Machine-learning estimates, not calculations

According to ML-predicted HSE06, Ca on Sn's site next to S on O's site in rutile SnO2 [P42/mnm] (remark: shallow levels aren't counted) has a transition level above valence band (0/-2) of 2.26 eV.
At the estimated HSE06 level, Li on Hf's site next to Se on O's site in HfO2 [Pca21] (remark: shallow levels aren't counted) shows a transition level above valence band (+3/+1) of 1.55 eV.
At the ML-estimated HSE06 level, Cr migration by the interstitial mechanism in BeO [P63mc] (wurtzite, charge +3) shows a migration barrier of 2.26 eV.
At the ML-predicted HSE06 level, the Si_O–Zn_Al center in theta-Al2O3 shows a binding energy (positive if they attract) (Fermi level at the conduction band's bottom) of -0.58 eV.
At the ML-r2SCAN level, the N–vacancy pair moving on the O sublattice in bixbyite In2O3 [No. 206] (q = -1) shows a migration barrier of 2.32 eV.
According to ML-predicted HSE06, the O_As–Sr_Ga center in zinc-blende GaAs [No. 216] has a binding energy (positive if they attract) (O_As(-1) + Sr_Ga(-1) → O_As–Sr_Ga(-2)) of 1.14 eV.
According to estimated r2SCAN, the Bi–vacancy pair moving on the C sublattice in diamond-cubic C [No. 227] (q = -2) has a migration barrier of 9.5 eV.
According to surrogate HSE06, the F_O–Mn_i center in wurtzite ZnO has a binding energy (positive if they attract) (F_O(+1) + Mn_i(+3) → F_O–Mn_i(+4)) of -1.49 eV.
According to ML-HSE06, Fe on Si's site next to Te on N's site in Si2N2O [Cmc21] (remark: shallow levels aren't counted) has a transition level above valence band (+2/+1) of 0.44 eV.
At the estimated HSE06 level, the B_W–Ti_W center in tungstenite (WS2) [No. 194] (remark: shallow levels aren't counted) shows a transition level above valence band (-2/-3) of 1.25 eV.
According to ML-predicted HSE06, the Ba_Y–Co_i center in cubic Y2O3 [No. 206] has a binding energy (positive if they attract) (Ba_Y(-1) + Co_i(-1) → Ba_Y–Co_i(-2)) of -0.08 eV.
According to ML-r2SCAN, vanadium diffusing interstitially in tetragonal ZrO2 [No. 137] (q = +2) has a migration barrier of 2.4 eV.